Surrogate-model predictions

4H-SiC, substitutional N on the Si sublattice paired with substitutional Ti on the Si sublattice / surrogate HSE06 / reaction energy gain for N_Si(-1) + Ti_Si(0) → N_Si–Ti_Si(-1) 0.68 eV
monoclinic HfO2, Ag_Hf-Se_O complex / ML-predicted HSE06 / binding energy for E_F pinned at the conduction band's bottom 0.96 eV